# Output of a DFT surrogate (not simulated directly)

CsCl(110) [Pm-3m] covered by CuAl<sub>2</sub>(110) [I4/mcm] was studied in ML-r²SCAN+rVV10 with HSE06 band edges (remark: this method failed a lab check), where its electron barrier equals 2.6 eV. Within ML-r²SCAN+rVV10 with HSE06 band edges, Co(0001) on V2O5(001) (shcherbinaite structure) is found to have an electron barrier of 0.5 eV. tetragonal Cu2ZnGeS4(001)/rhombohedral YOF(01-12), coincidence cell 2 was studied in ML-r²SCAN+rVV10 with HSE06 band edges, where its valence offset (film less substrate) equals 3.1 eV. Within ML-r²SCAN, SrAu<sub>2</sub>Na<sub>2</sub> (space group No. 146) is found to have a predicted band gap of 0.0 eV.